ML estimates:

ML-r²SCAN gives the (11-20) surface of TaCuAu in P-6m2 a work function Φ of 4.99 eV.
ML-r²SCAN gives the SrGdZn2Ge2(10-13) surface in P-3m1 a work function Φ of 3.46 eV.
ML-r²SCAN predicts that the (10-11) surface of Mg2Pt3Al2 in R-3m has a work function Φ of 3.82 eV.
ML-r²SCAN gives the Pt4Pd3(110) surface in I4/mmm a work function Φ of 5.36 eV.